AlIr₄Si₂ [P4₂/mnm, #136]
functional: ML-DFT (r2SCAN)
width of hyperbolic range: 0.000 eV

Gd₂PGaO [P4/mmm, #123]
functional: ML-DFT (r2SCAN)
width of hyperbolic range: 0.147 eV

SrPt₄Rh₄ [I4/m, #87]
functional: ML-DFT (r2SCAN)
width of hyperbolic range: 0.000 eV

SrGa [Pnma]
functional: ML-DFT (r2SCAN)
width of hyperbolic range: 0.000 eV